Estimates from a network trained on simulations for materials that may not exist.

Formula	Space group	Theory	Remark	Result
K2HfAl3P3O15	Pmm2	ML-HSE	-	predicted energy band gap 6.67 eV
non-crystalline germanium tantalum magnesium titanium oxide (Ta/(Ge+Ta+Mg+Ti) = 0.31, Mg/(Ge+Ta+Mg+Ti) = 0.2, Ti/(Ge+Ta+Mg+Ti) = 0.15)	-	ML-r²SCAN	a learned potential made the glass	formation energy -2.66 eV/atom